The following values are all machine-learning estimates of the named functional's results, rather than calculations or measurements. Some random noise has been added.

In the ML-predicted HSE06 description of the 1NN complex of an extra Cr atom between lattice sites with substitutional Cr on the Ga site in zinc-blende GaAs, the binding energy (neutral pair relative to its separate neutral parts, positive if bound) is 1.6 eV.
For a single La atom replacing Mo adjacent to a single N adatom in monolayer MoS2, the ML-predicted HSE06 pair binding energy (energy of the isolated neutral defects minus that of the neutral pair) is about 1.6 eV.
The ML-predicted HSE06 prediction for the defect binding energy (pair and separate parts all uncharged, positive means bound) of β-Ga2O3 containing the V_O defect and a single Nb atom replacing Ga as nearest neighbours is -0.8 eV.
In this work, the pair binding strength (energy by which the neutral pair lies below its separate neutral constituents) for the first-neighbour pair formed by the Se-on-O substitution and Mg on the Sr sublattice in tetragonal SrTiO3 at the ML-predicted HSE06 level is about 1.5 eV.
The ML-predicted HSE06 number for the pair binding energy (neutral charge states, negative if unbound) of GeO2 (P42/mnm) containing Au on the Ge sublattice and the F_i defect as nearest neighbours is 1.1 eV.
For the nearest-neighbour configuration of an interstitial S atom and Au at a site normally held by Zr in zircon, ZrSiO4, we find the ML-predicted HSE06 association energy (energy released on pairing, with all species neutral) to be 3.0 eV.
Note that the ML-predicted HSE06 neutral-pair binding energy (positive when the pair is more stable than its separate neutral parts) for the Na_i defect and the N vacancy on neighbouring sites in wurtzite GaN is 2.0 eV.
The ML-predicted HSE06 prediction for the binding energy (neutral pair relative to its separate neutral parts, positive if bound) of substitutional Ca on the Ga site immediately neighbouring the C_i defect in GaSb is 1.6 eV.
Density functional theory with ML-predicted HSE06 puts the neutral binding energy (referenced to the two isolated neutral defects, positive if pairing is favoured) for Mg substituting for Y with interstitial Au as its nearest neighbour in bixbyite Y2O3 at 2.56 eV.
The value we adopt for the ML-predicted HSE06 binding energy of the 1NN complex of one Zn atom in place of a host Sr atom with Si occupying one O site in tetragonal SrTiO3 (remark: all defects neutral) is 3.3 eV.
Within the ML-predicted HSE06 approximation, the association energy (energy released on pairing, with all species neutral) for InP (F-43m) containing the In vacancy and substitutional Re on the In site as nearest neighbours takes the value 0.7 eV.
In the ML-predicted HSE06 description of a single Bi atom replacing O and interstitial Co side by side in polar orthorhombic HfO2 (remark: all defects neutral), the binding energy is about 2.98 eV.
When a defect pair in Cu2O (Pn-3m) with the Bi_Cu substitutional defect next to substitutional N on the O site is treated with ML-predicted HSE06, the binding energy (cost of moving the two defects far apart, all species neutral) is 1.28 eV.
In the ML-predicted HSE06 description of In2O3 with S on the O sublattice sitting right next to N at an interstitial site, the pair binding energy (energy of the isolated neutral defects minus that of the neutral pair) is 0.6 eV.
Method: ML-predicted HSE06; property: pair binding energy (energy of the isolated neutral defects minus that of the neutral pair); structure: a pair of adjacent defects in monolayer MoS2 comprising Se occupying one S site and an added Zr atom on top of the layer; value: about 0.56 eV.
